# Surrogate-model predictions for possibly hypothetical materials

formula & symmetry & theory & elastic constant C11 [GPa] \\
\hline
MnSb & P4/nmm & ML-DFT (r2SCAN) & 84 \\
BaCaLaF7 & P2/c & ML-DFT (r2SCAN) & 110 \\
Y6In2GaBi3 & P4/mmm & ML-DFT (r2SCAN) & 93 \\
CaHf2Be3 & R-3m & ML-DFT (r2SCAN) & 152 \\
Ga5S7 & C2/m & ML-DFT (r2SCAN) & 59 \\
BaSc2(SeO3)4 & P-1 & ML-DFT (r2SCAN) & 90 \\
Sr5Mg2Zn & P-6m2 & ML-DFT (r2SCAN) & 27 \\
ordered Mg0.6Zn0.4Te0.8Se0.2 & C222 & ML-r2SCAN+rVV10 & 68 \\
CdGa4Sb4Se & R3m & ML-r2SCAN+rVV10 & 101 \\
Ti2MnPdPt2Al2 & P-4m2 & ML-DFT (r2SCAN) & 285 \\
MgAs6S8I4 & P-1 & ML-r2SCAN+rVV10 & 27 \\
Y3TlRe3O6F19 & P-1 & ML-DFT (r2SCAN) & 52 \\